Q: What does ML-r2SCAN give for Ga6Ag5Te (Immm)?
A: The imaginary dielectric function ε_2 (interband only) at 2 eV is 22.

Task: estimate the ML-r2SCAN result for Mg6InGaCo2Ag5 (P-3m1).
Answer: imaginary dielectric function ε_2 (interband only) at 2 eV 22

Q: What does ML-r2SCAN give for MoCoAl2 (P4mm)?
A: The imaginary dielectric function ε_2 (interband only) at 2 eV is 23.

Task: estimate the ML-r2SCAN+rVV10 result for GeSbPdSe6 (C2).
Answer: imaginary dielectric function ε_2 (interband only) at 2 eV 10

Task: estimate the ML-r2SCAN result for MgZrAu2 (Fm-3m).
Answer: imaginary dielectric function ε_2 (interband only) at 2 eV 11

Q: What does ML-r2SCAN give for LaMgHgGa2 (Imm2)?
A: The imaginary dielectric function ε_2 (interband only) at 2 eV is 24.

Q: What does ML-r2SCAN+rVV10 give for Ti3Sb4 (C2/m)?
A: The imaginary dielectric function ε_2 (interband only) at 2 eV is 16.

Q: What does ML-r2SCAN give for Y4Al3 (P6/mmm)?
A: The imaginary dielectric function ε_2 (interband only) at 2 eV is 20.

Task: estimate the ML-r2SCAN result for Mn2Rh3B5 (Imm2).
Answer: imaginary dielectric function ε_2 (interband only) at 2 eV 22

Q: What does ML-r2SCAN give for SrIrCoGe2 (I-4m2)?
A: The imaginary dielectric function ε_2 (interband only) at 2 eV is 14.

Q: What does ML-r2SCAN+rVV10 give for Ag3TcI2Cl6 (C2/m)?
A: The imaginary dielectric function ε_2 (interband only) at 2 eV is 1.8.

Q: What does ML-r2SCAN+rVV10 give for Ba2Mg2TiSn2Ge2Ir (I4/mmm)?
A: The imaginary dielectric function ε_2 (interband only) at 2 eV is 17.